# Approximate values from a learned model for real and hypothetical materials (not calculations)

1. rhombohedral Cd<sub>4</sub>Ga<sub>6</sub>Ge<sub>3</sub>As<sub>16</sub> (R-3), (02-21) facet: ML-r²SCAN surface energy 0.61 J/m2
2. triclinic RbGe<sub>3</sub>Au<sub>3</sub>Se<sub>11</sub>S<sub>3</sub> (P1), (010) facet: ML-r²SCAN surface energy 0.12 J/m2
3. orthorhombic NiCoSn (Imm2), (112) facet: ML-r²SCAN surface energy 1.21 J/m2
4. tetragonal Co<sub>5</sub>InGa (P4/mmm), (101) facet: ML-r²SCAN surface energy 1.56 J/m2
5. hexagonal ScCo<sub>6</sub>As<sub>2</sub>P<sub>2</sub> (P-6m2), (0001) facet: ML-r²SCAN surface energy 1.79 J/m2
6. triclinic Li<sub>3</sub>Sm<sub>8</sub>CuNb<sub>4</sub>O<sub>24</sub> (P-1), (110) facet: ML-r²SCAN surface energy 1.07 J/m2
7. tetragonal CsAgSnSe<sub>3</sub> (P42<sub>1</sub>2), (201) facet: ML-r²SCAN surface energy 0.25 J/m2
8. orthorhombic Zn(OH)<sub>2</sub> (Fdd2), (100) facet: ML-r²SCAN surface energy 0.55 J/m2
9. Ag3In8Sc (C2), (110) surface: ML-r²SCAN surface energy 0.67 J/m2
10. tetragonal ZnSnAs<sub>2</sub> (I-42d), (211) facet: ML-r²SCAN surface energy 0.74 J/m2
11. Sr2P2Se6 (P21/c), (010) surface: ML-r²SCAN+rVV10 surface energy 0.38 J/m2
12. orthorhombic Sc<sub>3</sub>As<sub>2</sub>Te (Immm), (103) facet: ML-PBEsol surface energy 0.64 J/m2